Surrogate-model predictions

| formula | theory | remark | work of separation [J/m²] |
|---|---|---|---|
| Fm-3m Co2MnSi(111) on P63/mmc Ta2GaC(0001) | surrogate r2SCAN+rVV10 | - | 4.86 |
| hexagonal Nb₃Se₄ (101̄0) on B2 HoRh (100) | surrogate r2SCAN+rVV10 | - | 2.44 |
| trigonal HfSe₂ (0001) on orthorhombic BaH₂ (100) | surrogate r2SCAN+rVV10 | - | 0.41 |
| cubic PtAl (111) on tetragonal TaAs (001) | surrogate r2SCAN+rVV10 | - | 4.43 |
| Y (0001) in contact with MgF₂ (101) | surrogate r2SCAN+rVV10 | this method failed a lab check: a work of adhesion's change between two substrates | 0.9 |
| cubic HfW₂ (100) on double perovskite Ca₃WO₆ (010) | surrogate r2SCAN+rVV10 | this method failed a lab check: work of separation | 2.32 |
| hexagonal Ru₂B₃ (101̄0) on fcc Ag (110) | surrogate r2SCAN+rVV10 | - | 2.7 |
| tetragonal Ni₂B (110) on C15 ScNi₂ (111) | surrogate r2SCAN+rVV10 | - | 4.3 |